| compound | space group | functional | ε(0) |
|---|---|---|---|
| Zr2Sn4Se2SN6 | Immm | ML-r²SCAN | 30.5 |